Rough figures, taken from calculations and perturbed at random

Formula, Symmetry, System, Functional, Remark, Result
diamond cubic Si, Fd-3m, complex of substitutional Sb on the Si site and a single Ni interstitial at nearest-neighbour separation, approximate HSE06, -, pair binding energy at total charge +1 0.38 eV
monoclinic HfO2, -, Ca_Hf substitution paired with substitutional Y on the Hf sublattice, approximate HSE06, the host may rearrange around Ca_Hf–Y_Hf(-1); the host may rearrange around Ca_Hf(0), fixed-charge binding energy for Ca_Hf(0) + Y_Hf(-1) → Ca_Hf–Y_Hf(-1) 0.47 eV
beta-Ga2O3, -, 1NN complex of one Ti atom in place of a host Ga atom with one Ca atom in place of a host Ga atom, approximate HSE06, -, binding energy with pair and constituents neutral 3.61 eV
m-ZrO2, -, nearest-neighbor pair of an O interstitial and a H_i interstitial, approximate HSE06, -, binding energy (positive if they attract) (H_i(+1) + O_i(+1) → H_i–O_i(+2)) -0.53 eV